Nb₂SiC (P6₃/mmc, no. 194) was studied in ML-r2SCAN meta-GGA, where its longitudinal elastic wave velocity (vl) equals 7.4 km s⁻¹.

Within ML-r2SCAN meta-GGA, Nd₆OsTe₂ (P6̄2m, no. 189) is found to have a longitudinal elastic wave velocity (vl) of 3.4 km s⁻¹.

Within ML-r2SCAN meta-GGA, Ba₃Mg₅Sc₂O₁₁ (F4̄3m, no. 216) is found to have a longitudinal elastic wave velocity (vl) of 6.4 km s⁻¹.

Within ML-r2SCAN meta-GGA, TiRh₄Zn₂Ga (P4/mmm, no. 123) is found to have a longitudinal elastic wave velocity (vl) of 5.8 km s⁻¹.

ordered TiSe₁.₅S₀.₅ (P6̄m2, no. 187) was studied in ML-r2SCAN+rVV10, where its longitudinal elastic wave velocity (vl) equals 3.8 km s⁻¹.

Within ML-r2SCAN+rVV10, CsGdTe₂ (R3̄m, no. 166) is found to have a longitudinal elastic wave velocity (vl) of 3.1 km s⁻¹.

Ta₂IrNi (P4/mmm, no. 123) was studied in ML-r2SCAN meta-GGA, where its longitudinal elastic wave velocity (vl) equals 4.7 km s⁻¹.

Within ML-r2SCAN meta-GGA, MnGaB (P3̄m1, no. 164) is found to have a longitudinal elastic wave velocity (vl) of 5.9 km s⁻¹.